# Surrogate-model predictions for possibly hypothetical materials

We ran ML-r2SCAN with HSE06 band edges on ScGa3 on Ga2AsSb(001) (remark: this method failed a lab check) and found that its barrier height ΦBn is -0.06 eV.

We ran ML-r2SCAN with HSE06 band edges on CrGe on Si(001), with segregated Se (remark: this method failed a lab check) and found that its barrier height ΦBn is 0.40 eV.

We ran ML-r2SCAN with HSE06 band edges on ScGa on 4H-SiC(0001) (remark: this method failed a lab check) and found that its barrier height ΦBn is 1.16 eV.

We ran ML-r2SCAN with HSE06 band edges on Nb3Pt deposited on ZnS (001) (remark: this method failed a lab check) and found that its barrier height ΦBn is 1.18 eV.

When WRh3 deposited on Si (110), with interfacial Pt is calculated with ML-r2SCAN with HSE06 band edges (remark: this method failed a lab check), the barrier height ΦBn is 0.73 eV.

When Ni3Sb deposited on GaSb (001) is calculated with ML-r2SCAN with HSE06 band edges (remark: this method failed a lab check), the barrier height ΦBn is 0.39 eV.

We ran ML-r2SCAN with HSE06 band edges on WRh3 on ZnSe(001) (remark: this method failed a lab check) and found that its barrier height ΦBn is 1.45 eV.

When NbNi3 deposited on Si (001), with interfacial N is calculated with ML-r2SCAN with HSE06 band edges (remark: this method failed a lab check), the barrier height ΦBn is 0.54 eV.

We ran ML-r2SCAN with HSE06 band edges on TaPt3 on 4H-SiC(000-1) (remark: this method failed a lab check) and found that its barrier height ΦBn is 1.09 eV.

When YTe deposited on Ge (001) is calculated with ML-r2SCAN with HSE06 band edges (remark: this method failed a lab check), the barrier height ΦBn is 0.45 eV.

When Er5Ga3 deposited on 6H-SiC (000-1) is calculated with ML-r2SCAN with HSE06 band edges (remark: this method failed a lab check; 4f levels left out), the barrier height ΦBn is 1.56 eV.

When CuZn deposited on ZnO (0001) is calculated with ML-r2SCAN with HSE06 band edges (remark: this method failed a lab check), the barrier height ΦBn is 0.02 eV.

When Ta2Si deposited on AlGaSb2 (110) is calculated with ML-r2SCAN with HSE06 band edges (remark: this method failed a lab check), the barrier height ΦBn is 0.37 eV.

We ran ML-r2SCAN with HSE06 band edges on ScSn2 on Ge(001) (remark: this method failed a lab check) and found that its barrier height ΦBn is 0.21 eV.

When Nb3Au deposited on CdTe (001) is calculated with ML-r2SCAN with HSE06 band edges (remark: this method failed a lab check), the barrier height ΦBn is 0.50 eV.

We ran ML-r2SCAN with HSE06 band edges on ScPd2Ga deposited on Si (001) (remark: this method failed a lab check) and found that its barrier height ΦBn is 0.34 eV.

When NbRh on α-Ga2O3(11-20) is calculated with ML-r2SCAN with HSE06 band edges (remark: this method failed a lab check), the barrier height ΦBn is 0.56 eV.

We ran ML-r2SCAN with HSE06 band edges on ScPt deposited on β-Ga2O3 (001) (remark: this method failed a lab check) and found that its barrier height ΦBn is -0.08 eV.

We ran ML-r2SCAN with HSE06 band edges on ScB12 deposited on α-Ga2O3 (0001) (remark: this method failed a lab check) and found that its barrier height ΦBn is 0.19 eV.

When MgRh on InGaAs2(110) is calculated with ML-r2SCAN with HSE06 band edges (remark: this method failed a lab check), the barrier height ΦBn is -0.02 eV.

When ErSb on AlN(000-1) is calculated with ML-r2SCAN with HSE06 band edges (remark: this method failed a lab check; 4f levels left out), the barrier height ΦBn is 2.34 eV.

We ran ML-r2SCAN with HSE06 band edges on Li deposited on AlN (0001) (remark: this method failed a lab check) and found that its barrier height ΦBn is 1.92 eV.

We ran ML-r2SCAN with HSE06 band edges on YNi on ZnTe(001) (remark: this method failed a lab check) and found that its barrier height ΦBn is 0.79 eV.

When Ir deposited on 4H-SiC (000-1) is calculated with ML-r2SCAN with HSE06 band edges (remark: this method failed a lab check), the barrier height ΦBn is 1.08 eV.